Every entry in this file is a machine-learned estimate of what the listed functional would return, not a calculated or measured result. Some random noise has been added.

Modelling the Pd5B2 (relaxed from COD 1525620)/Si(111) heterointerface hosting a substitutional S atom (remark: an idealized interface) with ML-r2SCAN, one finds that the segregation energy (best interface site versus semiconductor bulk, negative values favour pile-up) is -1.75 eV.
The short answer is that the ML-r2SCAN relaxed film-substrate work of separation for a film of TiAl(101) on rhombohedral trifluoride-type AlF3(01-12) with Cl at a dose of 9.0e14 cm^-2 at the interface (remark: not checked against measurements) is 0.2 J/m2.
In the ML-HSE06 description of diamond with a single Cl atom replacing C sitting right next to an extra Ru atom between lattice sites, the neutral complex binding energy is 3.10 eV.
The relaxed separation energy per unit area obtained with ML-r2SCAN for Re(0001) in contact with TiC(110) (rock salt structure) across an interface containing F at a dose of 7.6e14 cm^-2 (remark: not checked against measurements) is 1.29 J/m2.
Going by ML-HSE06, the interstitial detachment energy (cost of moving the added interstitial far from the cluster, all species neutral) for the complex formed when an interstitial Ti atom joins the S4V cluster in silicon should be about 0.79 eV.
The entry for an interstitial Ru atom located at the Si(001)/Nb3Ge boundary (remark: an idealized interface) records the ML-r2SCAN best-site segregation energy (interface minus semiconductor interior) as about -2.9 eV.
Note that the ML-r2SCAN+rVV10 separation energy per unit area (after relaxation, impurity kept on the side that minimizes the energy) for a film of Pd(111) on KTaO3(110) (cubic perovskite structure) with 5.9e14 H atoms per square centimetre at the interface (remark: this method failed a lab check: a work of adhesion's change between two substrates) is 0.7 J/m2.
For the segregation energy of an interstitial Al atom where Mg meets Si(111) (remark: an idealized interface), ML-r2SCAN yields about -1.6 eV.
Next is the Mo(110)/TiO2-ended cubic perovskite-type SrTiO3(001) interface after the addition of 8.2 atoms/nm² of B (remark: this method failed a lab check: a work of adhesion's change between two substrates), where ML-r2SCAN+rVV10 puts the relaxed interfacial work of separation at about 2.83 J/m2.
In ML-HSE06, the binding energy (cost of moving the two defects far apart, all species neutral) associated with a single S atom replacing Ge immediately neighbouring Nb on the Ge sublattice in SiGe (F-43m) is about 0.6 eV.
Evaluating the pair stabilization energy (energy saved by combining two neutral defects into a neutral complex) for the vanadium-on-Si substitution with substitutional C as its nearest neighbour in silicon with ML-HSE06 gives 1.5 eV.
